Machine-learning estimates for real and hypothetical materials

Calculations on GaTaO$_4$ (space group Cmmm) with ML-DFT-r2SCAN yield a high-frequency relative permittivity of 4.7.

Calculations on KNaCaI$_2$Cl$_2$ (space group Pnma) with ML-DFT-r2SCAN yield an ε$_∞$ (r2SCAN) of 2.8.

Calculations on IrSiS (space group P2$_1$) with ML-DFT-HSE06 yield a high-frequency relative permittivity of 13.

With ML-DFT-HSE06, we obtain for sodalite-type Mg$_4$P$_6$N$_{12}$S a high-frequency relative permittivity of 3.6.

Calculations on O3-KCrS$_2$ with ML-DFT-HSE06 yield a high-frequency relative permittivity of 5.8.

With ML-DFT-HSE06, we obtain for RaCa$_7$W$_8$O$_{32}$ (space group P$\bar{4}$) a high-frequency relative permittivity of 3.4.

With ML-DFT-HSE06, we obtain for ScF$_3$ (space group P2$_1$/c) a high-frequency relative permittivity of 2.2.

Calculations on Mg2ScCr3S8 (space group R-3m) with ML-DFT-r2SCAN yield a high-frequency relative permittivity of 6.7.

With ML-DFT-HSE06, we obtain for Ba$_2$At$_3$I (space group P1) a high-frequency relative permittivity of 4.1.

Calculations on SrFe2(P2O7)F2 (space group Pmmn) with ML-r2SCAN+U and HSE06 yield a high-frequency relative permittivity of 2.7.

With ML-DFT-r2SCAN, we obtain for InSbF$_6$ (space group R$\bar{3}$) a high-frequency relative permittivity of 2.6.

With ML-DFT-HSE06, we obtain for RbNa7Co2O6 (space group C2/m) a high-frequency relative permittivity of 2.9.

Calculations on Sr$_3$La$_2$O$_6$ (space group Cmce) with ML-DFT-r2SCAN yield a high-frequency relative permittivity of 3.8.

With ML-r2SCAN and r2SCAN+rVV10, we obtain for SrP (space group P-62m) a high-frequency relative permittivity of 6.7.

Calculations on NaHgReO$_4$ (space group Cmcm) with ML-r2SCAN and r2SCAN+rVV10 yield a high-frequency relative permittivity of 3.4.

With ML-DFT-HSE06, we obtain for K$_2$Ni$_3$Se$_4$ (space group Fmmm) a high-frequency relative permittivity of 6.3.

With ML-DFT-r2SCAN, we obtain for ZnAlSbTe (space group R3m) an ε$_∞$ (r2SCAN) of 9.

Calculations on C$_2$H$_6$SrN$_8$O$_4$ (space group C2/c) with ML-DFT-HSE06 yield a high-frequency relative permittivity of 2.7.

With ML-DFT-HSE06, we obtain for SrMnIrO$_6$ (space group P312) a high-frequency relative permittivity of 5.8.

Calculations on Cd3ZnSe4 (space group P-43m) with ML-HSEsol yield a high-frequency relative permittivity of 6.1.

With ML-DFT-r2SCAN, we obtain for Si3As2Se3 (space group P-1) a high-frequency relative permittivity of 6.4.

Calculations on NaLi2VS4 (space group I-42m) with ML-DFT-r2SCAN yield an ε$_∞$ (r2SCAN) of 4.7.

With ML-DFT-r2SCAN, we obtain for Tb$_3$CuSnO$_7$ (space group P6$_3$) a high-frequency relative permittivity of 4.5.

Calculations on Zn4Ag3Mo3F35 (space group C2/c) with ML-r2SCAN+U and HSE06 yield a high-frequency relative permittivity of 2.7.